Machine-learning estimates, not calculations

cubic ThN(111) on hexagonal Mg(10-10) | ML-predicted r²SCAN+rVV10 | separation work: 1.81 J m-2
Im-3m Li(110) on Pmmn Cu3Al(001) | ML-predicted r²SCAN+rVV10 | separation work: 2.02 J m-2
Pna21 ZnSiN2(010) on P2/c InTaO4(010) | ML-predicted r²SCAN+rVV10 | separation work: 2.35 J m-2
fcc Pt(100) on rhombohedral MoB₂(10-14) | ML-predicted r²SCAN+rVV10 | separation work: 4.48 J m-2
Cmc21 Al4CO4(010) on P63/mmc MoS2(0001) | ML-predicted r²SCAN+rVV10 | separation work: 0.24 J m-2
MoSi2-type TaNi₂(110) on fcc Cu(100) | ML-predicted r²SCAN+rVV10 | separation work: 3.8 J m-2
Be(0001)/Hf-terminated HfB₂(0001) stack | ML-predicted r²SCAN+rVV10 (remark: this method has passed no lab check, and failed one on pairs that react) | ideal work of separation (W_sep): 4.16 J m-2
orthorhombic AlO₂H(100) on cubic NaBr(110) | ML-predicted r²SCAN+rVV10 | separation work: 0.36 J m-2
pyrite-type PdSb₂(110) on β′-TaRu(101) | ML-predicted r²SCAN+rVV10 | separation work: 2.86 J m-2
Pm-3m YZn(100) on P-4m2 InGaP2(001) [zincblende (100)] | ML-predicted r²SCAN+rVV10 (remark: this method failed a lab check: work of separation) | separation work: 2.72 J m-2
I4/mcm TiSb2(112) on P63mc BeO(0001)A | ML-predicted r²SCAN+rVV10 (remark: this method failed a lab check: work of separation) | separation work: 1.52 J m-2
cubic Ge(110) on tetragonal AlGaAs₂(100) [zincblende (110)] | ML-predicted r²SCAN+rVV10 | separation work: 2.14 J m-2
cubic Fe₃O₄(100) on cubic Cu₃TaSe₄(110) | ML-predicted r²SCAN+rVV10 (remark: this method failed a lab check: work of separation) | separation work: 0.72 J m-2
Pt(001)/NiGe(210) stack | ML-predicted r²SCAN+rVV10 (remark: this method has passed no lab check, and failed one on pairs that react) | ideal work of separation (W_sep): 3.63 J m-2
L21 Co₂FeAl(100) on tetragonal NbAs(001) | ML-predicted r²SCAN+rVV10 | separation work: 4.49 J m-2
Ir(001)/YSi(111) stack | ML-predicted r²SCAN+rVV10 (remark: this method has passed no lab check, and failed one on pairs that react) | ideal work of separation (W_sep): 4.49 J m-2
Fm-3m Pd(110) on R-3m Sb(01-15) | ML-predicted r²SCAN+rVV10 | separation work: 3.19 J m-2
cubic CoAl(110) on tetragonal CuInS₂(110) | ML-predicted r²SCAN+rVV10 (remark: this method failed a lab check: work of separation) | separation work: 1.68 J m-2
monoclinic MoO₂(010) on cubic Ir(111) | ML-predicted r²SCAN+rVV10 | separation work: 2.32 J m-2
hexagonal LaGa₂(10-11) on rock-salt TbAs(100) | ML-predicted r²SCAN+rVV10 | separation work: 1.34 J m-2
Fd-3m Bi2Ru2O7(111) on P-3m1 CaMg2Bi2(0001) | ML-predicted r²SCAN+rVV10 (remark: this method failed a lab check: work of separation) | separation work: 1.47 J m-2
cubic Pd₁₃Te₃(100) on tetragonal MoSi₂(001) | ML-predicted r²SCAN+rVV10 | separation work: 3.84 J m-2
P63/mmc Ti3SiC2(0001) on Fm-3m La(100) | ML-predicted r²SCAN+rVV10 | separation work: 3.23 J m-2
Pm-3m Ni3Si(100) on P4/mmm K2PdCl4(001) | ML-predicted r²SCAN+rVV10 (remark: this method failed a lab check: work of separation) | separation work: 0.3 J m-2